# Surrogate-model predictions for materials that may not exist (not first-principles results)

With ML-HSE06 hybrid DFT, we obtain for the (110) surface of Pa(As2S6)2 [I41/a] (from the bulk band edges) an ionization potential of 6.52 eV.
With ML-r2SCAN meta-GGA, we obtain for PdIn on CdTe(110) an energy per unit interface area of 0.70 J/m2.
Calculations on Im-3m Ta(110) on 4H SiC(11-20) with ML-r2SCAN+rVV10 with HSE06 band edges (remark: this method failed a lab check) yield a φBn of 1.29 eV.
Calculations on tetragonal Sr₃SiO₅(101) covered by chalcopyrite-type CuPN₂(100) with ML-r2SCAN+rVV10 with HSE06 band edges yield a valence band offset Ev(CuPN₂) − Ev(Sr₃SiO₅) of 1.32 eV.
With ML-RPBE, we obtain for the (100) surface of IrO2 [P42/mnm] a RPBE ΔE_ads(*C) of 2.63 eV.
With ML-r2SCAN meta-GGA, we obtain for the AlFeO₃(10-14) surface [R32] (from the bulk band edges) an ionization potential of 7.31 eV.
Calculations on Al(111) on SiO2(110) (rutile structure) with ML-r2SCAN+rVV10 (remark: this method failed a lab check) yield an ideal work of separation (W_sep) of 0.88 J/m2.
With ML-r2SCAN+rVV10, we obtain for the Zn(10-10)/monolayer SnS junction a Wad (unrelaxed) of 0.52 J/m2.
With ML-r2SCAN meta-GGA, we obtain for Be₂NaPt₃ [P4/mmm] a room-temperature resistivity of 5.1 μΩ cm.
Calculations on the Hg₀.₃₁₂₅Mg₀.₆₈₇₅Se₀.₁₈₇₅Te₀.₈₁₂₅/CdS₀.₃₇₅Te₀.₆₂₅ heterojunction grown on Zn₀.₀₆₂₅Mg₀.₉₃₇₅Te(001) with ML-HSE06 + SOC (remark: this method failed a lab check) yield a conduction band offset Ec(CdS₀.₃₇₅Te₀.₆₂₅) − Ec(Hg₀.₃₁₂₅Mg₀.₆₈₇₅Se₀.₁₈₇₅Te₀.₈₁₂₅) of -0.30 eV.
With ML-r2SCAN+rVV10, we obtain for a-SiLaZrON (20.5 at.% Si, 14.5 at.% La, 2.2 at.% Zr, 54 at.% O and 8.8 at.% N) (remark: a learned potential made the glass) an elastic modulus (E) of 87 GPa.
With ML-r2SCAN+rVV10, we obtain for the Tl(0001)/PdSi(111) interface (remark: this method failed a lab check) an ideal work of separation (W_sep) of 1.42 J/m2.
Calculations on Co₃O₁₃SSnTe₂ [R3] with ML-r2SCAN+U yield a shear modulus G of 53 GPa.
Calculations on Im-3m K(100) on P2/c ZnWO4(110) with ML-r2SCAN+rVV10 with HSE06 band edges (remark: this method failed a lab check) yield a φBn of 0.23 eV.
With ML-r2SCAN meta-GGA, we obtain for a dilute W impurity in Ti [P6₃/mmc] an enthalpy of dissolution of the solute from its elemental form of 0.75 eV.
With ML-HSE06 hybrid DFT, we obtain for BiCaMnO₅ [P2₁/c] an optical dielectric constant of 4.14.
Calculations on diffusion of interstitial S in LaS₆Y₃ [P2₁/m] (path: the easiest) with ML-HSE06 on a learned potential's paths yield an activation energy for migration of 0.62 eV.
With ML-r2SCAN meta-GGA, we obtain for K₃N₅W₂ [I4₁] an orientation-averaged linear expansion coefficient α(300 K) of 12.4 ppm/K.
Calculations on LiO₂Ta [P6₃/mmc] with ML-SCAN yield an estimated electronic band gap of 2.13 eV.
Calculations on amorphous lead bismuth tungsten silicon oxide (Pb₀.₄₆Bi₀.₂₂W₀.₁₇Si₀.₁₅O₁.₆) with ML-r2SCAN with HSE06's shift (remark: a learned potential made the glass; this method failed a lab check) yield an estimated Tauc optical gap of 3.52 eV.
Calculations on the Cr(110)/ZnO(11−20) interface with ML-r2SCAN+rVV10 with HSE06 band edges yield a φBn of -0.31 eV.
Calculations on the Te_Se + Se_Te antisite pair in ordered GeSe₀.₂₅Te₀.₇₅ [P-1] (charge: 0) with ML-r2SCAN+rVV10 yield a ΔE for site exchange of a nearby atom pair of -0.03 eV.
With ML-r2SCAN, quasi-harmonic to first order, we obtain for Ni₃Si₂Zn [P6₃/mmc] an average linear CTE at 300 K (r2SCAN) of 13.2 ppm/K.
Calculations on NbCuGa [I4/mmm] with ML-r2SCAN meta-GGA yield an estimated electronic band gap of 0.00 eV.
Calculations on the In₀.₄₃₇₅Ga₀.₅₆₂₅As/Al₀.₅Ga₀.₅As₀.₅₆₂₅Sb₀.₄₃₇₅ heterojunction grown on In₀.₇₅Ga₀.₂₅As(001) with ML-HSE06 + SOC (remark: this method failed a lab check) yield a valence band offset Ev(In₀.₄₃₇₅Ga₀.₅₆₂₅As) − Ev(Al₀.₅Ga₀.₅As₀.₅₆₂₅Sb₀.₄₃₇₅) of -0.07 eV.
Calculations on Si0.5Ge0.5/Si0.75Ge0.25 on GaAs(110) with ML-HSE06 + SOC (remark: this method failed a lab check) yield a valence band offset Ev(Si₀.₅Ge₀.₅) − Ev(Si₀.₇₅Ge₀.₂₅) of 0.14 eV.
With ML-r2SCAN+rVV10, we obtain for a-Ga-La-O (cation ratio Ga:La = 61:39) (remark: a learned potential made the glass) an E_form of -2.72 eV atom⁻¹.
Calculations on B₂CuO₆Sn [R-3] with ML-HSE06 hybrid DFT yield an estimated electronic band gap of 3.74 eV.
With ML-r2SCAN meta-GGA, we obtain for a Nb₃Os/Ge(111) Schottky junction an energy per unit interface area of 0.66 J/m2.
With ML-r2SCAN+D3, we obtain for a-Sb-As (37 at.% As, balance Sb) (remark: a learned potential made the glass) an E_form of -0.01 eV atom⁻¹.
With ML-r2SCAN with HSE06's shift, we obtain for amorphous As8Ge5Se87 (remark: a learned potential made the glass; this method failed a lab check) an estimated Tauc optical gap of 1.54 eV.
Calculations on amorphous silicon phosphorus potassium oxide (Si₀.₇₂P₀.₂₄K₀.₀₄O₂.₀₆) with ML-r2SCAN meta-GGA (remark: a learned potential made the glass) yield a dielectric constant κ (static) of 4.24.